* monolayer PtS2 on AuIn2(111): ML-r²SCAN+rVV10 unrelaxed work of separation 0.61 J/m²
* Al0.4375Ga0.5625As/Si0.25Ge0.6875Sn0.0625 on Ge(001): ML-HSE06+SOC (remark: this method failed a lab check) electron barrier from the first layer into the second -0.23 eV
* monolayer antimonene on Ir(100): ML-r²SCAN+rVV10 unrelaxed work of separation 2.55 J/m²
* TiAuGa2 (space group P4/mmm): ML-r²SCAN bulk modulus 131 GPa
* NiSb2 on Si(110): ML-r²SCAN with HSE06 band edges (remark: this method failed a lab check) electron barrier 0.63 eV
* Sr3ZrMoN2O11 (space group R-3m), temperature: 300: ML-r²SCAN+rVV10 mean lattice thermal conductivity with one isotope of each element at 300 K by the Boltzmann equation in r2SCAN 1.47 W/(m K)
* 1L antimonene on a Hf(101̄0) electrode: ML-r²SCAN+rVV10 with HSE06 band edges (remark: this method failed a lab check) electron barrier 1.21 eV
* S₈Sc₄Si (space group F4̄3m), neutral sulfur vacancy (VS), S-rich regime: ML-r²SCAN+rVV10 defect formation energy 2.43 eV
* Al₃Th₂ (space group Cmcm), (100) facet: ML-r²SCAN surface energy 1.33 J/m2
* amorphous Ni54P25H21 at 2.492 g/cm³: ML-r²SCAN+rVV10 (remark: a learned potential made the glass) Young's modulus 148 GPa
* AlCl₆Cr (space group R3̄), (101̄1) facet: ML-r²SCAN+U surface energy 0.29 J/m2
* Gd2OTe2 (space group Pnma): ML-r²SCAN and PBEsol electronic permittivity 9.4